Surrogate-model predictions

HoTe(100)/Cr$_{2}$AlC(0001) stack by ML-r2SCAN+rVV10 -> work of separation 2.35 J/m²
CeO$_{2}$(111)/BP(111)B stack by ML-r2SCAN+rVV10 -> work of separation 1.19 J/m²
Fm-3m Rh(110) on Pm-3m Sc3InN(100) by ML-r2SCAN+rVV10 -> work of separation 4.22 J/m²
YZn(110)/Hf(10-11) stack by ML-r2SCAN+rVV10 -> work of separation 2.8 J/m²
P4/nmm HfSiS(001) on Pnma Ni2Si(001) by ML-r2SCAN+rVV10 -> work of separation 1.33 J/m²
Pm-3m FeRh(110) on P63/mmc SrIn2P2(0001) by ML-r2SCAN+rVV10 (remark: this method failed a lab check: work of separation) -> work of separation 2.14 J/m²
NbBO$_{4}$(110)/KCuO$_{2}$(010) stack by ML-r2SCAN+rVV10 -> work of separation 0.27 J/m²
Nb$_{3}$Si(100)/CuAl$_{2}$(101) stack by ML-r2SCAN+rVV10 -> work of separation 3.44 J/m²
P63/mmc TiSe(10-10) on P4/mmm Ba2Nb5O9(001) by ML-r2SCAN+rVV10 -> work of separation 0.82 J/m²
Ta(100)/TiO(20-1) stack by ML-r2SCAN+rVV10 -> work of separation 2.86 J/m²
Ta(110)–Mo-terminated Mo$_{3}$Si(001) (A15 type) interface by ML-r2SCAN+rVV10 (remark: this method has passed no lab check, and failed one on pairs that react) -> work of separation 4.53 J/m²
FeAl$_{3}$Si$_{2}$(110)/TiO(001) stack by ML-r2SCAN+rVV10 -> work of separation 2.33 J/m²
Ce(111)–YB$_{6}$(111) (calcium hexaboride type) interface by ML-r2SCAN+rVV10 (remark: this method has passed no lab check, and failed one on pairs that react) -> work of separation 2.48 J/m²
VTc(100)/Hf$_{2}$Si(101) stack by ML-r2SCAN+rVV10 -> work of separation 4.47 J/m²
Ni(001) on TaN-ended TaN(10−11) (tungsten carbide structure) by ML-r2SCAN+rVV10 (remark: this method has passed no lab check, and failed one on pairs that react) -> work of separation 4.07 J/m²
P4/nmm WO3(001) on I41/a CaMoO4(001) by ML-r2SCAN+rVV10 -> work of separation 0.52 J/m²
NbIr$_{3}$(110)/bixbyite-type Pr$_{2}$O$_{3}$(110) stack by ML-r2SCAN+rVV10 (remark: this method failed a lab check: work of separation) -> work of separation 2.52 J/m²
YH$_{2}$(110)/Cu$_{2}$WS$_{4}$(001) stack by ML-r2SCAN+rVV10 (remark: this method failed a lab check: work of separation) -> work of separation 1.12 J/m²
YH$_{2}$(110)/CrSi$_{2}$(10-10) stack by ML-r2SCAN+rVV10 (remark: this method failed a lab check: work of separation) -> work of separation 2.48 J/m²
NbAs(001)/Ca$_{4}$As$_{2}$O(001) stack by ML-r2SCAN+rVV10 (remark: this method failed a lab check: work of separation) -> work of separation 1.7 J/m²
YPO$_{4}$(100)/Te(10-10) stack by ML-r2SCAN+rVV10 -> work of separation 0.34 J/m²
ThRh$_{3}$(100)/Co$_{2}$MnSn(110) stack by ML-r2SCAN+rVV10 -> work of separation 4.32 J/m²
Co$_{2}$FeAl(100)/MnPd(101) stack by ML-r2SCAN+rVV10 -> work of separation 3.52 J/m²
LaH$_{2}$(111)/Mg$_{2}$Ge(111) stack by ML-r2SCAN+rVV10 (remark: this method failed a lab check: work of separation) -> work of separation 0.93 J/m²
TiC(100)/SrPd$_{5}$(10-10) stack by ML-r2SCAN+rVV10 -> work of separation 2.38 J/m²
CrB(111)/ZrN(100) stack by ML-r2SCAN+rVV10 -> work of separation 2.83 J/m²
Nb(111)/In(101) stack by ML-r2SCAN+rVV10 -> work of separation 2.87 J/m²
Pnma Ni2Ge(001) on Fm-3m ScB12(110) by ML-r2SCAN+rVV10 -> work of separation 4.42 J/m²
RuO$_{2}$(100)/AgI(110) stack by ML-r2SCAN+rVV10 (remark: this method failed a lab check: work of separation) -> work of separation 0.62 J/m²
AgAuF$_{4}$(101)/WSe$_{2}$(0001) stack by ML-r2SCAN+rVV10 -> work of separation 0.23 J/m²
ScGe(010)/Zr(0001) stack by ML-r2SCAN+rVV10 -> work of separation 2.66 J/m²
CuZn(110)–Zr-terminated CaZrO$_{3}$(010) (orthorhombic perovskite type) interface by ML-r2SCAN+rVV10 (remark: this method failed a lab check: a work of adhesion's change between two substrates) -> work of separation 1.08 J/m²